Estimates, from a fitted model

For each compound: ML-estimated Debye temperature [kelvin]; ML-estimated modulus of compression [gigapascals]; ML-estimated highest Γ-point phonon frequency [cm⁻¹]
AsCeSn 240 67 198
NaH2BP1.7As0.3O8 480 41.3 2182
Hf3Ir (Pm-3n) 180 145 202
CrP0.1As0.9 390 110 337
MnNbTe 280 99 247
EuGa3Pd2 270 99 244
Co2GeTe 300 100 298
Al8LaNi4 510 113 395
YRe2GeB 340 193 564
NNb2Ni 410 241 589
LaFePO0.95F0.05 360 98 512
NaBa3Ru4O12 380 141 692
SmH3 (samarium trihydride) 400 78 1472
CeGa3 (Pm-3m) 270 81 211
Sr3ZrFe4S4O5 340 84 583
B3PtSr (I4mm) 440 144 900